Rough figures, taken from calculations and perturbed at random.

Using approximate r2SCAN with HSE06 band edges, we find that the p-type SBH for ZrRu2 in contact with GaN (000-1) (remark: this method failed its lab check) is about 2.38 eV.
Approximate HSE06 metastable (0/-1) thermodynamic transition level below the conduction band edge for the O-N pair (O(i)–N(i)) in 4H-CSi (remark: N_i–O_i can rearrange into a lower defect): 2.20 eV.
When a selenium divacancy (V(Se)–V(Se)) in zinc-blende SeZn is treated with approximate HSE06, the metastable (+1/0) thermodynamic transition level above the valence band edge is about 0.98 eV.
In the case of C on O's site next to Cl on O's site in β-Ga2O3 (C2/m) (remark: C_O–Cl_O(+5) may not be converged; the host may rearrange around C_O–Cl_O(+5)), the binding energy of the complex (energy released on pairing) for C(O)⁺⁴ + Cl(O)⁺¹ -> (C(O)–Cl(O))⁺⁵ from approximate PBE0 is -1.0 eV.
For Se in place of Ge or Si at the interface of Si0.5Ge0.5 on Si(111) (1.95×10¹⁴ per cm²) (remark: the alloy is an ordered stand-in), the energy at the substitutional site in the third Si atomic layer relative to the main interface site at the approximate HSE06 level of theory is about -0.1 eV.
When a CaCN2 (11-20)/AlGaAs2 (112) [zincblende (110)] junction is treated with approximate r2SCAN+rVV10 with HSE06 band edges, the conduction band discontinuity ΔEc (positive if higher in CaCN2) is about 1.06 eV.
We consider the Y-F pair (Y(Hf)–F(O)) in monoclinic HfO2 (P21/c), for which the approximate HSE06 binding energy of the complex (energy released on pairing) for neutral pair from neutral constituents is about 5.19 eV.
If you need the energy to transfer the dopant from the GaAs interior to the interface for Te in place of As at the interface of Al0.25Ga0.75As on GaAs(001) (1.56×10¹⁴ per cm²), approximate r²SCAN gives about 0.06 eV.
We report the approximate HSE06 binding energy of the complex (energy released on pairing) for neutral pair from neutral constituents for the Y-Ga pair (Y(Zr)–Ga(Zr)) in monoclinic O2Zr (P21/c) (remark: the host may rearrange around Ga_Zr–Y_Zr(0)) as 1.60 eV.
Modelling Cr in W at 500 K with approximate r²SCAN, one finds that the ΔE_seg (deepest site) is about -0.7 eV.
The table lists the approximate r²SCAN energy to transfer the dopant from the Si0.75Ge0.25 interior to the interface for Se incorporated on Ge or Si sites at the boundary between the Si0.75Ge0.25 layer and the underlying Si(110) (1.19×10¹⁴ cm⁻²) (remark: the alloy is an ordered stand-in) as about 0.06 eV.
Approximate HSE06 [0 0 1] migration barrier for B migration by the interstitial mechanism in SnO2 (P42/mnm, rutile, charge +3): 0.6 eV.
Result for Sb interstitial migration in GeO2 (P3121, α-quartz, triply positive), approximate HSE06 level, [0 0 1] migration barrier: 1.07 eV.
The entry for F on O's site next to Hf on Al's site in rhombohedral LaAlO3 (R-3c) records the approximate PBE0 (+2/+1) thermodynamic transition level above the valence band edge as about 5.28 eV.
Question: For N dissolved in Ti at 800 K, what is the grain boundary segregation free energy in approximate r²SCAN? Answer: -0.09 eV.
We consider the vacancy-Al pair (V(O)–Al(Zn)) in GaInO4Zn (P2/m, long-range-ordered alloy), for which the approximate HSE06 binding energy of the complex (energy released on pairing) for neutral pair from neutral constituents is about -1.5 eV.
